ML-r2SCAN+rVV10 predicts that PbSrSiS$_4$ (P2$_1$/m, no. 11) has a hole mass (along c) of 1.70 m_e. ML-r2SCAN meta-GGA predicts that Ga$_6$Cd$_2$S$_{11}$ (C2, no. 5) has a hole mass (along c) of 2.20 m_e. ML-r2SCAN+rVV10 predicts that cesium zinc bromide (Cs<sub>3</sub>ZnBr<sub>5</sub>) (I4/mcm, tetragonal) has a hole mass (along c) of 4.8 m_e. ML-r2SCAN+rVV10 gives ordered Cs$_2$Na$_{0.875}$Li$_{0.125}$ScI$_{0.75}$Cl$_{5.25}$ (P-1, no. 2) a hole mass (along c) of 7.4 m_e. ML-r2SCAN+rVV10 predicts that NaInGeSe4 (I-4) has a hole mass (along c) of 1.11 m_e. ML-r2SCAN meta-GGA predicts that ordered Ba$_{0.5}$Sr$_{0.5}$LiCrF$_6$ (Pcca, no. 54) has a hole mass (along c) of 39 m_e. ML-r2SCAN+rVV10 predicts that C$_4$H$_{10}$SeCd (P2$_1$/c, no. 14) has a hole mass (along c) of 2.50 m_e. ML-r2SCAN meta-GGA gives Ti2RhIrBi2 (C2/m) a hole mass (along c) of 1.01 m_e. ML-r2SCAN meta-GGA gives NbGdRa$_2$O$_6$ (I4/m, no. 87) a hole mass (along c) of 1.94 m_e. ML-r2SCAN+rVV10 gives K2NaInBi2 (Ibam) a hole mass (along c) of 0.60 m_e. ML-r2SCAN meta-GGA gives Sc2Cr3S12 (P321) a hole mass (along c) of 3.2 m_e. ML-r2SCAN+rVV10 gives MgTa3Mn9Te6S7 (Cmm2) a hole mass (along c) of 3.9 m_e. ML-r2SCAN meta-GGA gives SbF3 (P212121) a hole mass (along c) of 3.2 m_e. ML-r2SCAN meta-GGA gives AlCu$_2$LaSr$_2$O$_7$ (Ima2, no. 46) a hole mass (along c) of 0.50 m_e. ML-r2SCAN meta-GGA predicts that Cr$_2$Mg$_3$F$_{12}$ (P31m, no. 157) has a hole mass (along c) of 27.7 m_e. ML-r2SCAN meta-GGA predicts that ScIn3F6 (Fmmm) has a hole mass (along c) of 1.99 m_e. ML-r2SCAN meta-GGA gives Ca$_5$Ge$_2$N$_6$ (C2/m, no. 12) a hole mass (along c) of 1.40 m_e. ML-r2SCAN meta-GGA gives KNd(CO3)2 (Pmn21) a hole mass (along c) of 7.3 m_e. ML-r2SCAN meta-GGA predicts that LuY$_3$C$_6$N$_{12}$ (Cm, no. 8) has a hole mass (along c) of 0.91 m_e. ML-r2SCAN+rVV10 predicts that InK$_2$Cs$_3$Br$_6$ (C2/m, no. 12) has a hole mass (along c) of 4.4 m_e. ML-r2SCAN+U predicts that SbMoO$_2$F$_6$ (R-3, no. 148) has a hole mass (along c) of 11.9 m_e. ML-r2SCAN+rVV10 gives RbAs (P212121) a hole mass (along c) of 3.1 m_e. ML-r2SCAN meta-GGA predicts that TiLi$_3$NaO$_4$ (I4$_1$/a, no. 88) has a hole mass (along c) of 7.3 m_e. ML-r2SCAN meta-GGA predicts that Cd$_2$Al$_2$TaKO$_8$ (P-1, no. 2) has a hole mass (along c) of 5.9 m_e.